ML estimates (not first-principles results):

We ran ML-r2SCAN meta-GGA on cubic Rh₂CrSb (rhodium chromium antimonide) in Fm3̄m, No. 225 and found that its modulus of rigidity is 47 GPa.
We ran ML-HSE06 hybrid DFT on monoclinic Cs₂CuAsO₄ in P2₁/m, No. 11 and found that its predicted band-gap energy is 3.8 eV.
When monoclinic Cd₁₂Mg₆Sb₄As₂S₉ in C2/m, No. 12 is calculated with ML-r²SCAN+rVV10, the modulus of rigidity is 20 GPa.
We ran ML-r²SCAN+U on trigonal CaMnTeO₆ in P312, No. 149 (remark: without LO-TO splitting) and found that its highest Γ-point phonon frequency is 704 cm⁻¹.
We ran ML-r2SCAN meta-GGA on monoclinic terbium orthoarsenate in P2₁/c, No. 14 (remark: 4f levels left out) and found that its predicted band-gap energy is 4.9 eV.
We ran ML-HSE06+SOC on the junction between Ga₀.₁₈₇₅In₀.₈₁₂₅As and In₀.₃₇₅Al₀.₃₇₅Ga₀.₂₅As₀.₅Sb₀.₅, pseudomorphic on GaAs₀.₁₂₅Sb₀.₈₇₅(001) (remark: this method failed a lab check) and found that its ΔE_c (In₀.₃₇₅Al₀.₃₇₅Ga₀.₂₅As₀.₅Sb₀.₅ relative to In₀.₈₁₂₅Ga₀.₁₈₇₅As) is 0.8 eV.
When TiGe₂/4H-SiC(0001) is calculated with ML-r²SCAN with HSE06 band edges (remark: this method failed a lab check), the electron barrier height is 1.2 eV.
We ran ML-HSE06 hybrid DFT on monoclinic Ca₂ScFe₃HfSi₂O₁₄ in C2, No. 5 and found that its predicted band-gap energy is 3.8 eV.